| compound | space group | theory | F_vib including zero-point energy at 1000 K [meV/atom] |
|---|---|---|---|
| cubic KH | Fm3̄m | ML-r2SCAN meta-GGA | -271 |